Estimated by a model fitted to DFT

crystal & system & method & result \\
\hline
theta-aluminum oxide & As$_\text{Al}$–Mo$_\text{Al}$ pair & ML-estimated HSE06 & E$_b$ (neutral defects, isolated defects minus complex) 0.26 eV \\
beta-gallium(III) oxide & B$_\text{Ga}$–Mo$_\text{Ga}$ pair & estimated HSE06 & E$_b$ (Fermi level at the host's own trapped hole's level, isolated defects minus complex) 0.05 eV \\
gallium antimonide-I & Be$_\text{Ga}$–Li$_\text{Ga}$ pair & estimated HSE06 & E$_b$ (Fermi energy at the valence band edge, isolated defects minus complex) -0.46 eV \\
baddeleyite-type hafnia & Br$_\text{O}$–Co$_\text{i}$ pair & ML-HSE06 & E$_b$ (neutral defects, isolated defects minus complex) 0.9 eV \\